Machine-learning estimates, not calculations

With ML-estimated r2SCAN+rVV10, we obtain for a hexagonal LaSeF(0001)/monoclinic As2Te3(001) stack a work of separation of 0.43 J/m².
With ML-estimated r2SCAN+rVV10, we obtain for a tetragonal InGaSb2(001) [zincblende (100)]/cubic ScAuSn(100) stack a work of separation of 1.99 J/m².
Calculations on a rhombohedral MoB2(10-14)/tetragonal Sn(110) stack with ML-estimated r2SCAN+rVV10 yield a work of separation of 2 J/m².
With ML-estimated r2SCAN+rVV10, we obtain for a kesterite Cu2ZnSnS4(100)/tetragonal ZnGa2Se4(100) stack a work of separation of 1.08 J/m².
With ML-estimated r2SCAN+rVV10, we obtain for a bcc Mo(110)/MoSi2-type TaNi2(112) stack a work of separation of 5.06 J/m².
With ML-estimated r2SCAN+rVV10, we obtain for a rhombohedral Ni3S2(10-11)/fcc Ag(111) stack a work of separation of 1.4 J/m².
With ML-estimated r2SCAN+rVV10, we obtain for a cubic Laves phase PrPt2(100)/B2 TiTc(111) stack a work of separation of 4.04 J/m².
Calculations on P63/mcm Sc5Si3(0001) on P63/mmc Ti3AlC2(0001) with ML-estimated r2SCAN+rVV10 yield a work of separation of 3.44 J/m².
Calculations on P63/mmc Sr(0001) on Immm K2PtS2(001) with ML-estimated r2SCAN+rVV10 (remark: this method failed a lab check: work of separation) yield a work of separation of 0.45 J/m².
With ML-estimated r2SCAN+rVV10, we obtain for a rutile RuO2(100)/MAX-phase Ti2AlN(0001) stack a work of separation of 6.2 J/m².
Calculations on an antiperovskite Ti3AlN(100)/orthorhombic AgCuS(010) stack with ML-estimated r2SCAN+rVV10 (remark: this method failed a lab check: work of separation) yield a work of separation of 2.59 J/m².
Calculations on P-3m1 Nd2O3(01-11) on R-3m Ca2AsI(0001) with ML-estimated r2SCAN+rVV10 yield a work of separation of 0.29 J/m².
With ML-estimated r2SCAN+rVV10, we obtain for a CsCl-type TbZn(100)/tetragonal BaNb4O6(001) stack a work of separation of 2.42 J/m².
With ML-estimated r2SCAN+rVV10, we obtain for P2/c ZnWO4(010) on P41212 TeO2(101) a work of separation of 0.56 J/m².
Calculations on Pm-3m RbCaF3(100) on F-43m GaSb(110) with ML-estimated r2SCAN+rVV10 yield a work of separation of 0.31 J/m².
With ML-estimated r2SCAN+rVV10, we obtain for P63/mmc Ru(10-11) on C2/m NbAs2(20-1) a work of separation of 3.94 J/m².
Calculations on a tetragonal TaP(101)/cubic AuZn(110) stack with ML-estimated r2SCAN+rVV10 yield a work of separation of 2.37 J/m².
With ML-estimated r2SCAN+rVV10, we obtain for a tetragonal Ti4O5(001)/cubic Na2S(110) stack (remark: this method failed a lab check: work of separation) a work of separation of 0.86 J/m².
With ML-estimated r2SCAN+rVV10, we obtain for a cubic NdSe(100)/hexagonal LaCu2(10-11) stack a work of separation of 1.33 J/m².
Calculations on a hexagonal Ru(0001)/cubic InP(110) stack with ML-estimated r2SCAN+rVV10 (remark: this method failed a lab check: work of separation) yield a work of separation of 2.9 J/m².
Calculations on an orthorhombic BaPd(010)/cubic ScAs(100) stack with ML-estimated r2SCAN+rVV10 yield a work of separation of 0.83 J/m².
Calculations on a tetragonal Ba2SnO4(001)/monoclinic Ga4GeO8(001) stack with ML-estimated r2SCAN+rVV10 yield a work of separation of 1 J/m².
Calculations on a hexagonal Ru(10-10)/cubic NiAl(110) stack with ML-estimated r2SCAN+rVV10 yield a work of separation of 4.27 J/m².
Calculations on a cubic CoGa(110)/monoclinic ZrTe3(001) stack with ML-estimated r2SCAN+rVV10 yield a work of separation of 1.52 J/m².